Predictions of a model fitted to DFT (not calculations):

CdCu2(P2O7)2 in C2/c by ML-r2SCAN+U and HSE06 → ε_inf 3.38
GaGeAs2 in Cm by ML-HSE → ε_inf 11.0
SrMgTi7O16 in P1 by ML-PBE0 → ε_inf 4.54
K3AcU2O9 in P-3m1 by ML-r²SCAN → r2SCAN-calculated ε_inf 4.00
ordered Sb2Te0.75Se0.25S2 in C2221 by ML-r²SCAN → r2SCAN-calculated ε_inf 16.2
GeClF in Pnma by ML-r²SCAN → ε_inf 3.64
CaHf4Sc2Se6S6 in Cm by ML-r²SCAN → r2SCAN-calculated ε_inf 7.08
ordered W0.75Mo0.25Se2 in P-6m2 by ML-r²SCAN → r2SCAN-calculated ε_inf 12.1
C10H10N4O in P-1 by ML-r²SCAN → r2SCAN-calculated ε_inf 3.00
Li3AsV4O12 in C2 by ML-HSE06, on the structure from r2SCAN+U → ε_inf 3.98
ordered Li6UTe4.5S1.5 in Cc by ML-r²SCAN → ε_inf 6.33
V9Zn8Cu4Ni2O34 in P31c by ML-r2SCAN+U and HSE06 → ε_inf 5.24
NbIn3Pb6Br16Cl3 in R-3 by ML-HSE → ε_inf 4.75
Cu2MgZrO4 in P2/m by ML-HSE → ε_inf 4.47
NaF in C2/c by ML-HSE → ε_inf 1.86
ordered Ba0.5Ca0.5O2 in P21 by ML-r²SCAN → ε_inf 3.24